Values estimated by a neural network for real and hypothetical materials

Compound, Functional, Remark, Result
InxGa1−xAs (x = 0.25)–Zn0.125Cd0.4375Mg0.4375S heterointerface on a (001) GaAs substrate, ML-HSE06 + SOC, this method failed a lab check, conduction band lineup (Zn0.125Cd0.4375Mg0.4375S measured from In0.25Ga0.75As) 0.20 eV
GaAs–Si1−xGex (x = 0.90625) heterointerface on a (110) ZnSe substrate, ML-HSE06 + SOC, this method failed a lab check, conduction band lineup (Si0.09375Ge0.90625 measured from GaAs) -0.01 eV
GaAs1−xSbx (x = 0.8125)–AlSb heterointerface on a (110) AlP0.5Sb0.5 substrate, ML-HSE06 + SOC, this method failed a lab check, conduction band lineup (AlSb measured from GaAs0.1875Sb0.8125) -0.08 eV
In0.125Ga0.875As0.0625P0.9375–AlxGa1−xAs (x = 0.25) heterointerface on a (001) GaAs0.9375Sb0.0625 substrate, ML-HSE06 + SOC, this method failed a lab check, conduction band lineup (Al0.25Ga0.75As measured from In0.125Ga0.875As0.0625P0.9375) 0.02 eV
ZnTe–InxGa1−xAs (x = 0.625) heterointerface on a (001) Ge substrate, ML-HSE06 + SOC, this method failed a lab check, conduction band lineup (In0.625Ga0.375As measured from ZnTe) -1.14 eV
In0.375Ga0.625As0.875Sb0.125/In0.0625Al0.1875Ga0.75As on InP(001), ML-HSE06 + SOC, this method failed a lab check, conduction band lineup (In0.0625Al0.1875Ga0.75As measured from In0.375Ga0.625As0.875Sb0.125) 0.30 eV
AlP/GaAs0.4375P0.5625 on Si(110), ML-HSE06 + SOC, this method failed a lab check, conduction band lineup (GaAs0.4375P0.5625 measured from AlP) 0.51 eV
InAs–In0.3125Al0.6875As0.6875Sb0.3125 heterointerface on a (001) Al0.4375Ga0.5625As0.25Sb0.75 substrate, ML-HSE06 + SOC, this method failed a lab check, conduction band lineup (In0.3125Al0.6875As0.6875Sb0.3125 measured from InAs) 1.00 eV